Predictions of a model fitted to DFT for real and hypothetical materials (not simulated directly)

[ML-r²SCAN+rVV10] amorphous (La2O3)0.5(Nb2O5)0.318(TiO2)0.182 (remark: a learned potential made the glass): formation energy = -3.46 eV/atom
[ML-r²SCAN+rVV10] amorphous (HfO2)0.705(ZrO2)0.242(La2O3)0.053 (remark: a learned potential made the glass): formation energy = -3.73 eV/atom
[ML-r²SCAN+rVV10] amorphous Si64Al23Zr13 oxide (remark: a learned potential made the glass): formation energy = -3.07 eV/atom
[ML-r²SCAN+rVV10] amorphous C60H27Si13 at 2.309 g/cm³ (remark: a learned potential made the glass): formation energy = 0.31 eV/atom
[ML-r²SCAN+rVV10] amorphous (Ta2O5)0.71(Al2O3)0.29 (remark: a learned potential made the glass): formation energy = -3.06 eV/atom
[ML-r²SCAN+rVV10] amorphous Al0.72La0.17Y0.11O0.93N0.38 (remark: a learned potential made the glass): formation energy = -2.79 eV/atom
[ML-r²SCAN+rVV10] amorphous Ga16In14Se70 (remark: a learned potential made the glass): formation energy = -0.40 eV/atom
[ML-r²SCAN+rVV10] amorphous Hf0.71In0.29O1.067N0.525 (remark: a learned potential made the glass): formation energy = -2.59 eV/atom
[ML-r²SCAN+rVV10] amorphous La10Ge68Se22 (remark: a learned potential made the glass): formation energy = -0.24 eV/atom
[ML-r²SCAN] amorphous Fe60Nb21B19 (remark: a learned potential made the glass): formation energy = 0.02 eV/atom
[ML-r²SCAN+rVV10] amorphous (PbO)0.638(Y2O3)0.227(TeO2)0.135 (remark: a learned potential made the glass): formation energy = -2.21 eV/atom
[ML-r²SCAN+rVV10] amorphous Zr93Sb2Se5 (remark: a learned potential made the glass): formation energy = -0.09 eV/atom
[ML-r²SCAN+rVV10] amorphous (SiO2)0.659(SrO)0.259(Nb2O5)0.081 (remark: a learned potential made the glass): formation energy = -3.06 eV/atom
[ML-r²SCAN+rVV10] amorphous (Ta2O5)0.423(Al2O3)0.203(ZrO2)0.374 (remark: a learned potential made the glass): formation energy = -3.20 eV/atom
[ML-r²SCAN+rVV10] amorphous SnO2-La2O3-Ga2O3-ZnO (molar ratio 63.5:11.4:8.4:16.8) (remark: a learned potential made the glass): formation energy = -2.13 eV/atom
[ML-r²SCAN+rVV10] amorphous Zr15Se16S69 (remark: a learned potential made the glass): formation energy = -0.41 eV/atom